Surrogate-model predictions

VRh₃(111) (Pm3̄m) grown on CoSn₂(100) (I4/mcm) | surrogate r²SCAN+rVV10 | work of separation W_sep 2.76 J/m2